Predictions of a model fitted to DFT for real and hypothetical materials.

* triclinic Ba10TeAs2P2SeO2 (P-1): ML-r²SCAN+rVV10 shifted to the HSE06 gap direct absorption edge (α = 10 μm⁻¹) 2.29 eV
* orthorhombic HoOF (Pnma): ML-r²SCAN shifted to the HSE06 gap optical absorption coefficient for vertical transitions at a wavelength of 589 nm 0.0 per μm
* monoclinic In2Cs3As3 (C2/m): ML-r²SCAN+rVV10 largest phonon band gap 12 cm-1
* cubic NiSc5 (Im-3m): ML-r2SCAN reflectance at 650 nm 49.6 %
* monoclinic Pt8Ni2Ti (C2/m): ML-r2SCAN figure of merit ρλ along the optimal transport axis 12.7 ×10⁻¹⁶ Ω m²
* orthorhombic HgBaRbF6 (Imma): ML-r²SCAN shifted to the HSE06 gap n_∞ 1.63
* monoclinic Rh2Ba2Sb (C2/m): ML-r²SCAN+rVV10 CIELAB lightness L* 74.5
* CuCrGe2Se6 (C2): ML-r²SCAN+rVV10 and PBEsol+U total infrared intensity 1284 km/mol